Estimates for ideal, clean interfaces

At the ML-r2SCAN+rVV10 level, Fm-3m RbF(100) on R-3m CaCN2(01-12) shows a work per unit area to separate the interface into two free surfaces of 0.38 J m⁻².
According to ML-r2SCAN+rVV10, tetragonal Nb$_{5}$Si$_{3}$ (101) covered by rhombohedral PdCoO$_{2}$ (0001) has a work per unit area to separate the interface into two free surfaces of 5.35 J m⁻².
According to ML-r2SCAN+rVV10, tetragonal NbIr (100) covered by hexagonal Ru (0001) has a work per unit area to separate the interface into two free surfaces of 4.83 J m⁻².
According to ML-r2SCAN+rVV10, TiO$_{2}$ (101) (P4$_{2}$/mnm) covered by rhombohedral Pt$_{3}$Te$_{4}$ (0001) (remark: this method failed a lab check: work of separation) has a work per unit area to separate the interface into two free surfaces of 0.35 J m⁻².
According to ML-r2SCAN+rVV10, tetragonal TaAs (103) covered by hexagonal NiSb (0001) has a work per unit area to separate the interface into two free surfaces of 2.86 J m⁻².
According to ML-r2SCAN+rVV10, SnSe (010) (Cmcm) covered by orthorhombic NbB (010) (remark: this method failed a lab check: work of separation) has a work per unit area to separate the interface into two free surfaces of 2.39 J m⁻².
At the ML-r2SCAN+rVV10 level, hexagonal Ta$_{2}$GaC (0001) covered by hexagonal TaSi$_{2}$ (0001) shows a work per unit area to separate the interface into two free surfaces of 5.19 J m⁻².
At the ML-r2SCAN+rVV10 level, rhombohedral CdCN$_{2}$ (11-20) covered by cubic SrO (100) shows a work per unit area to separate the interface into two free surfaces of 0.62 J m⁻².
At the ML-r2SCAN+rVV10 level, Fddd TiGe2(001) on R-3 NaBiO3(0001) (remark: this method failed a lab check: work of separation) shows a work per unit area to separate the interface into two free surfaces of 4.11 J m⁻².
According to ML-r2SCAN+rVV10, tetragonal TiAl (001) covered by tetragonal TaAs (103) has a work per unit area to separate the interface into two free surfaces of 4.09 J m⁻².
At the ML-r2SCAN+rVV10 level, rhombohedral CuInO$_{2}$ (01-12) covered by orthorhombic Zr$_{3}$AlN (010) (remark: this method failed a lab check: work of separation) shows a work per unit area to separate the interface into two free surfaces of 3.94 J m⁻².
At the ML-r2SCAN+rVV10 level, cubic Ir$_{2}$P (111) covered by hexagonal ZrNi$_{3}$ (0001) shows a work per unit area to separate the interface into two free surfaces of 3.85 J m⁻².
At the ML-r2SCAN+rVV10 level, P63/mmc Mo2GaC(10-12) on P6/mmm VB2(10-11) shows a work per unit area to separate the interface into two free surfaces of 2.84 J m⁻².
At the ML-r2SCAN+rVV10 level, R-3m SrCN2(01-12) on Pm-3m SrMnO3(110) shows a work per unit area to separate the interface into two free surfaces of 1.11 J m⁻².
At the ML-r2SCAN+rVV10 level, tetragonal Cu$_{2}$CdGeSe$_{4}$ (001) covered by cubic YPt$_{3}$ (100) (remark: this method failed a lab check: work of separation) shows a work per unit area to separate the interface into two free surfaces of 1.81 J m⁻².
At the ML-r2SCAN+rVV10 level, Pm-3m FeRh(100) on P4/nmm CuMnAs(001) shows a work per unit area to separate the interface into two free surfaces of 3.57 J m⁻².